Estimated by a model fitted to DFT

Formula; Space group; Case; Method; Result
4H-SiC; P63mc; Bi on Si's site next to N on Si's site; ML-predicted HSE06; binding energy of the complex (isolated defects minus complex) for Bi_Si⁻¹ + N_Si⁻¹ -> (Bi_Si-N_Si)⁻² 0.71 eV
low quartz (silicon(IV) oxide); -; complex formed by a Lu-for-Si substitution and a Ge-for-Si substitution; estimated HSE06; binding energy of the complex (isolated defects minus complex) for Ge_Si⁰ + Lu_Si⁰ -> (Ge_Si-Lu_Si)⁰ 0.12 eV
bixbyite diindium trioxide; No. 206; complex formed by a Zn-for-In substitution and a Cu-for-In substitution; surrogate HSE06; binding energy of the complex (isolated defects minus complex) for neutral defects 0.85 eV
β-gallium sesquioxide; No. 12; complex formed by a Fe-for-Ga substitution and an Al-for-Ga substitution; surrogate HSE06; binding energy of the complex (isolated defects minus complex) for Al_Ga⁰ + Fe_Ga⁺¹ -> (Al_Ga-Fe_Ga)⁺¹ 0.03 eV
wurtzite AlN; P63mc; C on N's site next to interstitial vanadium (V, which isn't a vacancy); ML-HSE06; binding energy of the complex (isolated defects minus complex) for Fermi level at the conduction band minimum 0.25 eV
alpha-germanium; -; complex formed by a N substitutional and a Ca substitutional; ML-predicted HSE06; binding energy of the complex (isolated defects minus complex) for Fermi level at the conduction band minimum 1.35 eV
zinc-blende GaAs; F-43m; K on Ga's site next to P on Ga's site; ML-estimated HSE06; binding energy of the complex (isolated defects minus complex) for K_Ga⁻¹ + P_Ga⁺² -> (K_Ga-P_Ga)⁺¹ 1.14 eV
c-elemental silicon; -; complex formed by Na in an interstitial position and Cl in an interstitial position; ML-estimated HSE06; binding energy of the complex (isolated defects minus complex) for Cl_i⁰ + Na_i⁺¹ -> (Cl_i-Na_i)⁺¹ 0.31 eV